compound	symmetry	case	theory	result
O6Rh2Te	Pbcm	-	ML-r2SCAN+U	effective hole mass 3.3 m_e
elemental antimony	R-3m	dilute Zn impurity	ML-r2SCAN+rVV10	ΔH_sol (elemental solute reference) 0.57 eV